# Neural-network predictions for materials that may not exist

[ML-r2SCAN+rVV10] a-TiO₂-Ta₂O₅-La₂O₃-ZrO₂ (molar ratio 66.3:13.5:9.2:11) (remark: a learned potential made the glass): density = 5.6 g/cm³
[ML-DFT (r2SCAN)] Cu₂PtSb [F-43m, no. 216]: bulk modulus = 144 GPa
[ML-r2SCAN+rVV10] Ag₃Eu₂Cl₇ (111) [Cmc2₁, no. 36]: surface energy = 0.3 J/m2
[ML-r2SCAN on a learned potential's paths] Gd₇Co₂Te₃O₁₂ [Pca2₁, no. 29], Vac_Te migration, ion charge: -2, path: the easiest: migration barrier = 1.1 eV